Properties predicted by machine learning for materials that may not exist (not first-principles results).

With ML-r2SCAN+rVV10, we obtain for monolayer SnSe2 on Td-MoTe2 an unrelaxed interfacial cleavage energy of 0.26 J m-2.